Predictions of a model fitted to DFT (not first-principles results):

orthorhombic Si₂W₁₂Se₃S₃ (Pna2₁) by ML-DFT-r2SCAN → ρλ along the worst axis 214 ×10⁻¹⁶ Ω m²
tetragonal Sc₄MoRh₅ (P4/mmm) by ML-DFT-r2SCAN → reflectivity at 633 nm 57.3 %
Rh(001) on Al2O3(01−12) (corundum structure) by ML-r2SCAN+rVV10 (remark: this method failed a lab check) → adhesion work (no more than twice the surface energy of the metal) 1.75 J m⁻²
W10Re2GeSi (Pmma) by ML-DFT-r2SCAN → electronic density of states at the Fermi level N(EF) 0.396 per eV per atom
triclinic MgZrIr (P1̄) by ML-DFT-r2SCAN → magnetic transition temperature from mean-field theory (MFT) 74 K
orthorhombic In₂Ga₃O₆N (Imm2) by ML-r2SCAN with spin–orbit coupling → spin-orbit-induced spin splitting in the valence band 0.06 meV
tetragonal Sc₂ZrAgAl (P4/mmm) by ML-DFT-r2SCAN → g(EF) 0.79 per eV per atom
monoclinic Zn₂(WO₄)(TeO₃) (P2₁) by ML-DFT-r2SCAN → predicted logarithmic volume derivative of the minimum direct bandgap 1.59 eV
Sc2GaC (R-3m) by ML-DFT-r2SCAN → 700–1350 nm absorption cross section per volume of a sphere in water in the small-particle limit 6.17 μm²/μm³
AuAl(BO3)2 (P1), neutral O vacancy by ML-DFT-r2SCAN → net moment change per monovacancy (ΔM_vac) 0.000 μB
tetragonal CuCd₂AlSe₄ (I4̄) by ML-DFT-r2SCAN → bulk modulus (K) 61 GPa
BaZnIn2Sn (I4mm) by ML-DFT-r2SCAN → binding energy per atom relative to free atoms (SOC included) 2.68 eV atom⁻¹
trigonal La₁₁Si₃Ni₂Ge₇ (P3m1) by ML-DFT-r2SCAN → crystal binding energy relative to isolated atoms 4.93 eV atom⁻¹
I4₁md tantalum arsenide (001)/P3̄m1 GST(0001) by ML-r2SCAN+rVV10 → shortest interatomic distance across the interface 2.73 Å
orthorhombic PbPtS₂ (Imma) by ML-DFT-r2SCAN → predicted Eg^dir (with SOC) 0.32 eV
TaNb2GaSiB (I-4) by ML-DFT-r2SCAN → lattice vibrational free energy at 100 K 48.4 meV per atom
tetragonal C₁₆F₁₆ (P4̄n2) by ML-r2SCAN+rVV10 shifted to the HSE06 gap → long-wavelength Δn 0.225
amorphous In96Sn4 oxide by ML-r2SCAN with HSE06's shift (remark: a learned potential made the glass; this method failed a lab check) → index of refraction at 633 nm 2.164
triclinic Ba₃RaSc₄Ag₄O₁₂ (P1̄), at 300 K by ML-DFT-r2SCAN → median phonon MFP for thermal transport 7.3 nm
tetragonal AgIn₅Te₈ (P4̄2m) by ML-r2SCAN+rVV10 → hole effective mass along the c axis 3.2 m_0
tetragonal Ba₂Ir₄Ga₃Pd (P4̄m2) by ML-DFT-r2SCAN → Re(ε) at 633 nm -0.8
C2/c Ta₆S(001)/Fm3̄m rubidium hexachlorotellurate (100) by ML-r2SCAN+rVV10 → shortest interatomic distance across the interface 2.42 Å
rhombohedral Fe₃IrSn₄ (R3) by ML-DFT-r2SCAN → bulk modulus (K) 96 GPa
orthorhombic NiRhAs (Pnma) by ML-DFT-r2SCAN → interband contribution to ε2 at 5 eV 8.44